TiB/Si(100) interface, with Se segregated at the interface / ML-r2SCAN / interfacial energy σ: 1.13 J m⁻²
TiNi/CdS(000-1) interface / ML-r2SCAN / interfacial energy σ: -0.82 J m⁻²
TaGe2/diamond(110) interface / ML-r2SCAN / interfacial energy σ: 4.01 J m⁻²
ScNi/Ge(110) interface / ML-r2SCAN / interfacial energy σ: -0.66 J m⁻²
RuGa/BeTe(110) interface / ML-r2SCAN / interfacial energy σ: 0.85 J m⁻²
NiSb2/InAlP2(001) interface / ML-r2SCAN / interfacial energy σ: 0.82 J m⁻²
VP4/Ga2AsP(001) interface / ML-r2SCAN / interfacial energy σ: 1.10 J m⁻²
VAu2/AlGaAs2(001) interface / ML-r2SCAN / interfacial energy σ: 0.73 J m⁻²
AuZn/3C-SiC(110) interface / ML-r2SCAN / interfacial energy σ: 2.02 J m⁻²
TiIr/GaN(10-10) interface / ML-r2SCAN / interfacial energy σ: 0.29 J m⁻²
FeNi on 4H-SiC(000-1) / ML-r2SCAN / interfacial energy σ: 2.59 J m⁻²
CuS2/SiGe(100) interface / ML-r2SCAN / interfacial energy σ: -0.22 J m⁻²
ScIr2/AlAs(001) interface / ML-r2SCAN / interfacial energy σ: 0.49 J m⁻²
Ni/Ga2AsSb(001) interface / ML-r2SCAN / interfacial energy σ: 0.63 J m⁻²
IrSn2 on Ga2AsP(110) / ML-r2SCAN / interfacial energy σ: 0.96 J m⁻²
YCu5/AlGaAs2(110) interface / ML-r2SCAN / interfacial energy σ: 0.33 J m⁻²